Estimated by a model fitted to DFT

## Si, Pd at a substitutional site adjacent to a Mn interstitial defect
ML-estimated HSE06 results
remark: shallow levels aren't counted
transition level below conduction band (0/-1): 0.15 eV

## baddeleyite (O2Zr), Ag-for-Zr substitution adjacent to an Al-for-Zr substitution
ML-HSE06 results
remark: shallow levels aren't counted
transition level below conduction band (-1/-2): 3.96 eV

## theta-Al2O3, Re-for-Al substitution adjacent to the O vacancy
ML-estimated HSE06 results
remark: shallow levels aren't counted
transition level below conduction band (+4/+3): 5.25 eV